Output of a DFT surrogate for real and hypothetical materials:

Q: What does ML-HSE06 + spin-orbit coupling give for the InGaAs (In fraction 0.0625)/InAlP (In fraction 0.6875) heterojunction on a (001) GaSb substrate (remark: this method failed a lab check)?
A: The electron barrier from the first layer into the second is 0.65 eV.

Q: What does ML-HSE06 + spin-orbit coupling give for the CdTe/CdSTe (Te fraction 0.875) heterojunction on a (001) Zn0.125Cd0.875Te substrate (remark: this method failed a lab check)?
A: The electron barrier from the first layer into the second is -0.17 eV.

Q: What does ML-HSE06 + spin-orbit coupling give for the InAs/InGaSb (In fraction 0.125) heterojunction on a (001) AlSb substrate (remark: this method failed a lab check)?
A: The electron barrier from the first layer into the second is 0.76 eV.

Task: estimate the ML-HSE06 + spin-orbit coupling result for the ZnCdS (Zn fraction 0.5)/AlP heterojunction on a (001) Si0.1875Ge0.8125 substrate (remark: this method failed a lab check).
Answer: electron barrier from the first layer into the second 0.06 eV